Predictions of a model fitted to DFT for possibly hypothetical materials (not calculations)

When the interface of potassium niobate with silver niobate on a (001) LaSc₀.₂₅In₀.₇₅O₃ substrate is calculated with an ML model of a dielectric-dependent hybrid + SOC (remark: this method failed a lab check), the electron barrier from the first layer into the second is -0.01 eV.

When orthorhombic Zn₃Ru₈Te₁₉ [Cmc2₁] is calculated with ML-HSE06 with spin-orbit coupling, the predicted band gap is 0.81 eV.

We ran ML-r2SCAN meta-GGA on Cu4AuZn [C2/m] and found that its predicted band gap is 0.00 eV.

We ran ML-r2SCAN+rVV10 on tetragonal CsRbSc₂O₄ [P4mm] and found that its formation energy is -2.99 eV per atom.

We ran ML-r2SCAN+rVV10 on an orthorhombic TlZnI₃(100) slab [Cmc2₁] and found that its ionization potential is 6.41 eV.

When tetragonal Ti₂NiMoRuCu [P4/nmm] is calculated with ML-r2SCAN meta-GGA, the predicted band gap is 0.00 eV.

We ran ML-r2SCAN meta-GGA on amorphous hafnium oxide with a crystalline Mo₃Be overlayer (remark: a learned potential made the glass) and found that its unrelaxed work of separation is 2.54 J/m².

When orthorhombic Ba₃Ni₂O₅ [Immm] is calculated with ML-r2SCAN+U, the predicted band gap is 0.67 eV.

We ran ML-r2SCAN meta-GGA on the (001) surface of Ag24As7PS32 [Cm] and found that its surface energy is 0.26 J/m².

We ran ML-r2SCAN on a learned potential's paths on S vacancy (Va_S) diffusion in rhombohedral Ca₄S₃ [R-3m] (path: the easiest) and found that its migration barrier is 2.26 eV.

When orthorhombic K₃Se₃Cl [Amm2] is calculated with ML-r2SCAN+rVV10, the formation energy is -1.30 eV per atom.

We ran ML-r2SCAN meta-GGA on RuAs [Cm] and found that its plasma frequency is 1.25 eV.

We ran ML-r2SCAN meta-GGA on amorphous Sn67In23Ge10 oxide (remark: a learned potential made the glass) and found that its static dielectric constant is 14.5.

We ran ML-r2SCAN with HSE06 band edges on O_Cl in hexagonal BaCd(CO₃)Cl₂ [P6₃/m] (Δμ at the growth limit of lowest defect ΔH_f) (remark: further charges may be stable) and found that its formation energy with Fermi level in mid gap is 1.89 eV.

When triclinic Ga₂Si₄Te₁₁ [P1] is calculated with ML-r2SCAN+rVV10, the mean lattice thermal conductivity with one isotope of each element at 300 K by the Boltzmann equation in r2SCAN is 1.68 W/(m K).

When the Ba₃P₄ (010)/magnesium silicon arsenide (001) heterointerface is calculated with ML-r2SCAN+rVV10 with HSE06 band edges, the valence offset (film less substrate) is 0.36 eV.

We ran ML-r2SCAN+rVV10 on Ir(001) on SrO-ended SrTiO3(001) (cubic perovskite structure) (remark: this method failed a lab check) and found that its work of separation is 1.24 J/m².

When Pm-3m TbHg(100) on P-3m1 SrZn2P2(10-11) is calculated with ML-r2SCAN+rVV10 with HSE06 band edges (remark: this method failed a lab check; 4f levels left out), the electron barrier is 0.34 eV.

When Ca9Sc8In4O27 [I4mm] is calculated with ML-r2SCAN meta-GGA, the bulk modulus is 137 GPa.

We ran ML-r2SCAN meta-GGA on a cubic LiZr₃Al₂N(111) slab [Fd-3m] and found that its adsorption energy of H by r2SCAN is -1.37 eV.

When a bismuth (0001) contact to single-layer zirconium diselenide is calculated with ML-r2SCAN+rVV10 with HSE06 band edges (remark: this method failed a lab check), the electron barrier is 0.20 eV.

We ran ML-r2SCAN+rVV10 with HSE06 band edges on the Hf-terminated strontium hafnate (101)–thallium (0001) interface and found that its electron barrier is 2.36 eV.

We ran ML-r2SCAN meta-GGA on glassy (SiO₂)₀.₇₂₆(Ta₂O₅)₀.₂₇₄ (remark: a learned potential made the glass) and found that its static dielectric constant is 8.0.

We ran ML-r2SCAN meta-GGA on glassy (SnO₂)₀.₄₄₃(ZnO)₀.₃₃(MgO)₀.₁₉₆(Al₂O₃)₀.₀₃₁ (remark: a learned potential made the glass) and found that its static dielectric constant is 13.5.